{"formula": "monoclinic NpTl₂NaCl₆", "sg": "C2/m", "xc": "ML-r2SCAN+U+rVV10", "mh [mₑ]": 22.9}
{"formula": "Zn₀.₅Mg₀.₅S₀.₀₆₂₅Se₀.₉₃₇₅/In₀.₂₅Al₀.₇₅As₀.₈₇₅P₀.₁₂₅ interface on Cd₀.₃₁₂₅Mg₀.₆₈₇₅S(001)", "xc": "ML-HSE06 + spin-orbit coupling", "remark": "this method failed a lab check", "valence band offset ΔEv (positive if lower in In₀.₂₅Al₀.₇₅As₀.₈₇₅P₀.₁₂₅) [eV]": -1.08}